Calculated results with some random noise added

approximate HSE06 gives O on N's site next to P on Si's site in β-Si3N4 a binding energy (positive if they attract) (Fermi level at mid-gap) of 1.18 eV.

approximate HSE06 gives the 1NN complex of a single B atom replacing Ge with the Ga-on-Ge substitution in diamond-cubic Ge (Fd-3m) a binding energy when E_F lies at mid-gap of -0.73 eV.

approximate HSE06 gives a magnesium atom occupying a titanium site paired with substitutional scandium on the titanium sublattice in tetragonal SrTiO3 (remark: sensitive to the host's soft mode; the perfect host can distort, which the reference lacks) a binding energy (positive if they attract) (Fermi level at the conduction band's bottom) of -0.46 eV.

approximate HSE06 predicts that the nearest-neighbour pair of F on the O sublattice and Ti at a site normally held by Al in sapphire (Al2O3) has a fixed-charge binding energy for F_O(-1) + Ti_Al(-1) → F_O–Ti_Al(-2) of 0.8 eV.

approximate HSE06 gives the nearest-neighbour pair of the N_O substitutional defect and N on the O sublattice in HfZrO4 (Pc) (an ordered alloy) an energy released by the reaction N_O(+1) + N_O(+1) → N_O–N_O(+2) of 2.87 eV.

approximate HSE06 predicts that P replacing a Si atom beside O on the C site in 3C-SiC (F-43m) has a binding energy (positive if they attract) (O_C(0) + P_Si(+1) → O_C–P_Si(+1)) of 1.01 eV.

approximate HSE06 gives the first-neighbour pair formed by the Ta-on-Hf substitution and N at an interstitial site in monoclinic HfO2 (remark: Ta_Hf–N_i can rearrange into a lower defect; N_i(-3) can rearrange into a lower defect; the host may rearrange around N_i(-3); N_i can rearrange into a lower defect) a binding energy when E_F lies at the conduction band's bottom of -0.29 eV.

approximate HSE06 predicts that interstitial F paired with Hf occupying one Zr site at nearest-neighbour distance in monoclinic ZrO2 (P21/c) (remark: Hf_Zr–F_i can rearrange into a lower defect; the host may rearrange around F_i(0); F_i can rearrange into a lower defect) has a binding energy of the neutral pair of -0.41 eV.

approximate HSE06 predicts that the first-neighbour pair formed by In at a site normally held by Ga and the Zn-on-Ga substitution in zinc-blende GaAs (F-43m) has a binding energy (attraction positive) for In_Ga(0) + Zn_Ga(-1) → In_Ga–Zn_Ga(-1) of -0.12 eV.

approximate HSE06 gives a complex of Y substituting for La and Y at a La site in hexagonal La2O3 (remark: a level of Y_La(-1) may be missing) an energy released by the reaction Y_La(-1) + Y_La(0) → Y_La–Y_La(-1) of 0.07 eV.

approximate HSE06 predicts that the Fe-on-Ga substitution and the Be_i defect side by side in wurtzite GaN (P63mc) has a binding energy when E_F lies at mid-gap of 0.56 eV.

approximate HSE06 predicts that the Si vacancy and the P-on-Si substitution on neighbouring sites in HfSiO4 (I41/amd) (remark: P_Si–v_Si(+1) can rearrange into a lower defect; P_Si–v_Si can rearrange into a lower defect; v_Si(0) can rearrange into a lower defect; v_Si can rearrange into a lower defect) has a binding energy (positive if they attract) (P_Si(+1) + v_Si(0) → P_Si–v_Si(+1)) of 0 eV.

approximate HSE06 predicts that Sb on the Si sublattice next to one Ga atom in place of a host Si atom in silicon has a Fermi-level-dependent binding energy at the conduction band's bottom of 0.99 eV.

approximate HSE06 gives the nearest-neighbour pair of substitutional Mg on the Si site and interstitial K in α-quartz SiO2 (remark: the host may rearrange around Mg_Si(0)) a neutral binding energy of 7.17 eV.

approximate HSE06 gives the Al_Ga-F_O pair in β-Ga2O3 a binding energy for all-neutral constituents of 0.45 eV.

approximate HSE06 predicts that Si substituting for In with interstitial O as its nearest neighbour in bixbyite In2O3 (Ia-3) has a binding energy (positive if they attract) (Si_In(+1) + O_i(0) → Si_In–O_i(+1)) of 0.88 eV.

approximate HSE06 gives the nearest-neighbour configuration of an empty Ge lattice site and P occupying one Ge site in quartz-type GeO2 (remark: the host may rearrange around P_Ge–v_Ge(0); P_Ge–v_Ge can rearrange into a lower defect; v_Ge can rearrange into a lower defect) a binding energy of the neutral pair of 4.18 eV.

approximate HSE06 gives the F_O-N_O pair in rock-salt MgO (remark: F_O–N_O(+4) may not be converged) a reaction energy gain for F_O(+1) + N_O(+3) → F_O–N_O(+4) of -0.74 eV.

approximate HSE06 gives N at a P site paired with substitutional Sn on the In sublattice in cubic InP (F-43m) an association energy for N_P(0) + Sn_In(+1) + e⁻ → N_P–Sn_In(0) of 0.53 eV.

approximate HSE06 predicts that Be occupying one C site paired with a single C vacancy at nearest-neighbour distance in C (Fd-3m) (remark: Be_C–v_C(-3) may not be converged) has a binding energy at E_F = the conduction band's bottom of 0.38 eV.

approximate HSE06 predicts that F on O's site next to F on O's site in rutile (TiO2) (remark: sensitive to the host's soft mode) has a charge-neutral pair binding energy of -0.2 eV.

approximate HSE06 predicts that an Al atom occupying an Y site paired with a H atom at an interstitial site in cubic Y2O3 (Ia-3) has a pair binding energy at total charge +2 of -0.07 eV.

approximate HSE06 gives the nearest-neighbour configuration of an empty Zn lattice site and Cl substituting for S in zinc-blende ZnS a binding energy, neutral complex from neutral partners of 3.42 eV.

approximate HSE06 gives the nearest-neighbour pair of the S vacancy and O at a site normally held by S in 2H-WS2 (P63/mmc) a binding energy (positive if they attract) (Fermi level at mid-gap) of 0.1 eV.

approximate HSE06 gives a nearest-neighbor pair of a V_Zn vacancy and the Zn vacancy in InGaZnO4 (P2/m) (an ordered alloy) (remark: v_Zn–v_Zn(0) can rearrange into a lower defect; v_Zn–v_Zn can rearrange into a lower defect; the host may rearrange around v_Zn(+1); a lower state of v_Zn(+1) may be missing) a pair binding energy (v_Zn(-1) + v_Zn(+1) → v_Zn–v_Zn(0)) of 1.63 eV.